Estimates, from a fitted model

ML-estimated fundamental gap [electron volts]
SnPbSe3 is 0.66
CaKB5O9 is 4.85
Y0.9985Ce0.0015AlO3 is 7.59
Cs6Cr4Sn3I24 is 1.25
Cr3Ga2CoS8 is 0.88
GaN0.98As0.02 is 3.04
Pb0.7Sn0.3S is 0.77
RbS4 is 2.43
NaHoSe2 is 3.11
TePCl5 is 2.79
Eu2Hg3Se2Cl7.9F0.1 is 2.78
K0.9Cs0.1Ag5Te3 is 0.63
ZrNi0.05Ir0.95Sb is 1.77
Ba2TbTaO6 is 4.36
K5ReAu3Cl18 is 1.73
Ga0.75In0.25As is 1.09
Ba0.4GdMn0.6O3 is 2.29
P-1 P2Tl4S11 is 2.29
Al0.9Ga0.1As is 2.25
CrAg(AsSe3)2 is 0.88
Rb2BaMo2Se8 is 1.58
OsSbSe0.25Te0.75 is 0.41
LiNd(SeO3)2 (Pnma, No. 62) is 4.84
Bi0.9Nb0.1PSe4 is 1.23